Formula; Theory; Remark; Work of separation W_sep [J m⁻²]
bilayer ZrTiS4; ML-r2SCAN+rVV10; this method failed a lab check; 0.296